# Output of a DFT surrogate for known or invented materials

Compound & Symmetry & Method & Result \\
\hline
ZrMoWO$_8$ & No. 15 & ML-DFT (r2SCAN) & bulk modulus 62 GPa \\
Hf2RuPdBi2 & I-42d & ML-DFT (r2SCAN) & predicted band gap 0.34 eV \\